Machine-learning estimates, not calculations

{"compound": "β-Ga2O3", "system": "Zn substituting for Ga next to a single W atom replacing Ga", "method": "ML-estimated HSE06", "binding energy with the Fermi level at the conduction band's bottom [eV]": 0.06}
{"compound": "monoclinic HfO2", "system": "Fe_Hf substitution paired with a F atom at an interstitial site", "method": "ML-HSE06", "binding energy of the -1 complex [eV]": 0.6}